Formula & Space group & Theory & Bare conduction-electron plasma energy E$_{p}$ [eV] \\
\hline
InPdSn$_{2}$V$_{2}$ & #107 & ML-r²SCAN & 2.47 \\
MgCu2-type BaPt$_{2}$ & - & ML-r²SCAN & 3.53 \\
B$_{2}$K$_{7}$Ni$_{4}$RbTe$_{14}$ & #156 & ML-r²SCAN & 1.41 \\
Ni$_{3}$Si$_{2}$Sr & #194 & ML-r²SCAN & 5.15 \\
Ag$_{3}$GaLa$_{6}$Rh$_{12}$Sm$_{2}$ & #123 & ML-r²SCAN & 3.55 \\
Ga$_{9}$Li$_{2}$Mg$_{11}$Pt$_{4}$Zn$_{2}$ & #10 & ML-r²SCAN & 5.13 \\
B$_{6}$Cr$_{3}$Nd$_{2}$ & #15 & ML-r²SCAN & 1.53 \\
BaCoPdP2 & I-4m2 & ML-r²SCAN & 3.69 \\
HfRuTiZn & #160 & ML-r²SCAN & 2.06 \\
AsB$_{2}$Hf$_{2}$Ru$_{5}$ & #166 & ML-r²SCAN & 2.86 \\
Ir5Al3 & P1 & ML-r²SCAN & 2.66 \\
Y2PtAu & P21/m & ML-r²SCAN & 4.02 \\
RuZn & Pm-3m & ML-r²SCAN & 6.88 \\
Cr$_{4}$Ga$_{12}$Mg$_{9}$Mo$_{4}$Ti$_{3}$ & #71 & ML-r²SCAN & 2.42 \\
Ca$_{3}$Co$_{2}$Zn$_{9}$ & #71 & ML-r²SCAN & 3.53 \\
AsLaPt$_{2}$Sn & #129 & ML-r²SCAN & 4.12 \\
Ac$_{2}$CaMg$_{7}$Y$_{2}$ & #216 & ML-r²SCAN & 2.61 \\
CrCu$_{2}$FeIr$_{2}$V$_{2}$ & #187 & ML-r²SCAN & 2.62 \\
Ga$_{2}$MnNi$_{9}$ & #123 & ML-r²SCAN & 4.44 \\
FeHfO$_{6}$Sr$_{2}$ & #225 & ML-r²SCAN+U & 2.65 \\
Au$_{3}$GaSr & #132 & ML-r²SCAN & 4.59 \\
Ni$_{2}$Pt$_{5}$S$_{8}$ & #81 & ML-r²SCAN & 1.15 \\
AgCu$_{2}$Pt$_{5}$Si & #15 & ML-r²SCAN & 4.96 \\
Cu$_{4}$IrZn$_{4}$ & #139 & ML-r²SCAN & 6.41 \\